Estimates, from a fitted model

Table. ML-estimated band gap [electron volts].
Na4Cd(GeSe3)2: 2.40
Gd2S0.94N0.06O2 (P-3m1): 4.49
ZrW3O8: 1.25
HgBi2Sm2O7: 2.70
Pb0.94Ba0.06Se: 0.31
Zn0.01Ga0.99As0.99O0.01: 1.34
cubic Zn0.21Cd0.79Te (No. 216): 1.62
Cu(AgO)2: 1.03
Sr(ScTe2)2: 1.02
KYIn6S11: 2.06
AlAs0.52Sb0.48: 1.68
TbEu2BrWO6: 1.89
Na3Ta3As4S6: 0.95
Eu0.8Tb0.2LuO3: 3.74
Eu3BMoO9: 2.68
Zn0.3Ga0.7P0.9O0.1: 1.86
Tm1.6Er0.4CuB4O10: 3.28
Ge0.4Te0.2Pb0.6Se0.8: 0.61
HgS4Cl2O6: 3.48
FeGe4P4: 0.94
NaInSe1.15S0.85: 2.54
monoclinic CrAgO0.2P1.8S6 (No. 13): 1.35
LiGeAs: 0.88
Gd1.85Fe0.15Br3N: 2.78
K3GdMo3S12: 1.87
InSb0.1P0.9: 1.12
Si0.8Sn0.2: 0.79
La2ZnPdO6: 1.71
AsPPd0.92Rh0.08: 0.54
Ba1.8Sr1.2WO6 (Fm-3m): 3.62
Na4S4Ge19: 1.44
CdTe0.77Se0.23: 1.41